Estimates for ideal, clean interfaces

Formula & Theory & Remark & Result \\
\hline
CuZn(110) on YTaO4(010) (M′-fergusonite structure) & surrogate r²SCAN+rVV10 & this method failed a lab check: a work of adhesion's change between two substrates & work of separation (WoS) 0.5 J/m² \\
Pnma Ir$_{2}$Si (001)/I$\bar{4}$2d ZnCN$_{2}$ (110) junction & surrogate r²SCAN+rVV10 & this method failed a lab check: work of separation & work of interfacial separation 1 J/m² \\
Fm-3m Ca(111) on P-3m1 Nd2O2Se(0001) & surrogate r²SCAN+rVV10 & this method failed a lab check: work of separation & work of interfacial separation 1.5 J/m² \\
Al(111) on IrO2(101) (rutile structure) & surrogate r²SCAN+rVV10 & this method has passed no lab check, and failed one on pairs that react & work of separation (WoS) 4.2 J/m² \\
Pnma SrZrO$_{3}$ (001)/P3$_{1}$21 GeO$_{2}$ (10$\bar{1}$1) junction & surrogate r²SCAN+rVV10 & - & work of interfacial separation 1.9 J/m² \\
P4/nmm Ta$_{2}$Se (001)/P$\bar{3}$m1 Ti$_{2}$O (10$\bar{1}$0) junction & surrogate r²SCAN+rVV10 & - & work of interfacial separation 2.2 J/m² \\
P6$_{3}$/mmc MnTe (0001)/P$\bar{3}$m1 Nd$_{2}$O$_{2}$S (0001) junction & surrogate r²SCAN+rVV10 & - & work of interfacial separation 0.4 J/m² \\
Fd$\bar{3}$m LiGa (111)/C2/m Hf$_{2}$Te (001) junction & surrogate r²SCAN+rVV10 & - & work of interfacial separation 0.8 J/m² \\
P4/nmm AgLaOS (001)/P4/nmm PrOI (001) junction & surrogate r²SCAN+rVV10 & - & work of interfacial separation 0.5 J/m² \\
I-42d SiO2(100) on F-43m CuCl(100) & surrogate r²SCAN+rVV10 & - & work of interfacial separation 1.6 J/m² \\
Imm2 Cu2SnTe3(121) on P6/mmm ScB2(11-20) & surrogate r²SCAN+rVV10 & - & work of interfacial separation 1.8 J/m² \\
R$\bar{3}$m Bi$_{2}$Se$_{3}$ (0001)/Fm$\bar{3}$m SnF$_{3}$ (111) junction & surrogate r²SCAN+rVV10 & - & work of interfacial separation 0.2 J/m² \\
Fm$\bar{3}$m YP (100)/P$\bar{6}$m2 MoC (11$\bar{2}$0) junction & surrogate r²SCAN+rVV10 & - & work of interfacial separation 2.1 J/m² \\
P4/mmm NbIr(101) on R-3 SbI3(0001) & surrogate r²SCAN+rVV10 & this method failed a lab check: work of separation & work of interfacial separation 1.1 J/m² \\
Cmcm Sr$_{2}$Ta$_{2}$O$_{7}$ (010)/I$\bar{4}$2d MgSiAs$_{2}$ (001) junction & surrogate r²SCAN+rVV10 & - & work of interfacial separation 0.6 J/m² \\
Pm$\bar{3}$m RbCaF$_{3}$ (100)/I4/mmm OsAl$_{2}$ (001) junction & surrogate r²SCAN+rVV10 & - & work of interfacial separation 1.2 J/m² \\
TiAl (101)–LaGaO$_{3}$ (100) interface & surrogate r²SCAN+rVV10 & this method failed a lab check: a work of adhesion's change between two substrates & work of separation (WoS) 2.4 J/m² \\
C2/m Nb$_{6}$C$_{5}$ (021)/P6$_{3}$/mmc Nb$_{2}$AlC (0001) junction & surrogate r²SCAN+rVV10 & - & work of interfacial separation 3.8 J/m² \\
Im-3m Ta(110) on P63mc CdS(0001)B & surrogate r²SCAN+rVV10 & this method failed a lab check: work of separation & work of interfacial separation 3.2 J/m² \\
Pm$\bar{3}$m KMgH$_{3}$ (110)/Pnma Sb$_{2}$Se$_{3}$ (100) junction & surrogate r²SCAN+rVV10 & - & work of interfacial separation 0.4 J/m² \\
Immm Ti$_{3}$B$_{4}$ (001)/I4$_{1}$/amd TbPO$_{4}$ (110) junction & surrogate r²SCAN+rVV10 & this method failed a lab check: work of separation & work of interfacial separation 1.6 J/m² \\
I4$_{1}$/amd MoB (001)/C2/m CoGe (110) junction & surrogate r²SCAN+rVV10 & - & work of interfacial separation 4 J/m² \\
Pnma SrSnO$_{3}$ (001)/Pnma PrScO$_{3}$ (001) junction & surrogate r²SCAN+rVV10 & - & work of interfacial separation 3.1 J/m² \\
P6$_{2}$22 NbGe$_{2}$ (0001)/P4/mmm TaRu (110) junction & surrogate r²SCAN+rVV10 & - & work of interfacial separation 4.2 J/m² \\